Estimates for ideal, clean interfaces

Pd$_2$Si(11-21) (P-62m) with a Hf(0001) (P6$_3$/mmc) overlayer; ML-predicted r²SCAN+rVV10; work of separation 4 J/m²
LiO(0001) (P6$_3$/mmc) with a Nb$_4$AlC$_3$(0001) (P6$_3$/mmc) overlayer; ML-predicted r²SCAN+rVV10 (remark: this method failed a lab check: work of separation); work of separation 9 J/m²
P-4m2 InGaAs2(100) [zincblende (110)] on I-42d CdSnP2(101); ML-predicted r²SCAN+rVV10; work of separation 1 J/m²
CaZrO$_3$(100) (Pnma) with a Pb$_2$ZrTiO$_6$(100) (I4mm) [perovskite (110)] overlayer; ML-predicted r²SCAN+rVV10; work of separation 2.9 J/m²